Estimates, from a fitted model

# ML-estimated atomic volume [Å³ per atom]; ML-estimated enthalpy of formation [eV per atom]; ML-estimated coefficient of thermal conductivity [W/(m K)]; ML-estimated bulk modulus K [GPa]
Ba2S2Se2Sn: 30.6, -1.64, 0.88, 30.8
KCrH4C3.8N0.2O10: 12.13, -1.42, 1.93, 25.9
Sc2Ta: 22.0, -0.03, 15.1, 81
Cs2P2Sn: 36.9, -0.52, 1.08, 17.5
Fe3Ir: 12.90, -0.07, 31.3, 176
Al5As5Ba2: 25.3, -0.82, 2.33, 52
ClCu6PSe5 (space group F-43m): 19.29, -0.29, 0.77, 65
C4CeCo9: 10.42, -0.14, 4.53, 209
Cl6Ge16H12K7N16Te4: 18.86, -0.51, 1.88, 25.1
Bi5GdNiO10: 15.09, -1.63, 1.00, 77
B13GaH10O29Ru4Y2: 9.99, -2.11, 3.70, 92
O4RuW: 10.93, -1.71, 7.3, 235
TlC5.92Ti0.08O7N3H2: 12.85, -0.69, 2.08, 16.2
Co10In21Sm4: 19.67, -0.26, 14.2, 93
FH4InNa2O4: 10.97, -1.64, 2.07, 35.2
BaCs2Er2La2S8: 29.3, -2.24, 0.88, 41.4